Machine-learning estimates, not calculations

[surrogate r²SCAN+rVV10] Cd(0001)/HfC(110) interface (remark: this method has passed no lab check, and failed one on pairs that react): interfacial cleavage energy = 2.51 J m⁻²
[surrogate r²SCAN+rVV10] film of TmIn3(100) on CuRhO2(10-14) (remark: this method failed a lab check: work of separation): work of separation (WoS) = 3.28 J m⁻²
[surrogate r²SCAN+rVV10] film of MgIn2S4(100) on Ba3SiO5(110): work of separation (WoS) = 1.14 J m⁻²
[surrogate r²SCAN+rVV10] Fm-3m Al(100) on P-3m1 Ag2F(01-11): work of separation (WoS) = 2.25 J m⁻²